# Estimates from a network trained on simulations for known or invented materials

We ran ML-r²SCAN on RhGa12MnBa11 (space group Immm, no. 71) and found that its plasma frequency is 1.64 eV.